Machine-learning estimates, not calculations

{"compound": "wurtzite GaN", "space_group": "P63mc", "system": "Ge on Ga's site next to interstitial Na", "method": "ML-HSE06", "binding energy (positive if they attract) (Ge_Ga(+1) + Na_i(+1) → Ge_Ga–Na_i(+2)) [eV]": -0.47}
{"compound": "α-Al2O3", "space_group": "R-3c", "system": "Fe on Al's site next to Ga on O's site", "method": "ML-predicted HSE06", "binding energy (positive if they attract) (Fe_Al(0) + Ga_O(+1) → Fe_Al–Ga_O(+1)) [eV]": 1.73}
{"compound": "4H-silicon carbide", "space_group": "P63mc", "system": "Mn(i)–Al(Si)", "method": "ML-HSE06", "binding energy (positive if they attract) (between neutral defects) [eV]": 2.75}
{"compound": "silicon", "system": "silicon-vacancy-assisted migration of silicon-site titanium, charge state -2", "method": "surrogate r2SCAN", "migration barrier [eV]": 1.87}